Estimated by a model fitted to DFT

compound  method  remark  work per unit area to separate the interface into two free surfaces [J/m²]
film of hexagonal ZnS(0001)B on hexagonal Li<sub>3</sub>P(0001)  ML-r2SCAN+rVV10  -  0.45
film of cubic TaC(100) on hexagonal Li<sub>3</sub>As(0001)  ML-r2SCAN+rVV10  this method failed a lab check: work of separation  0.88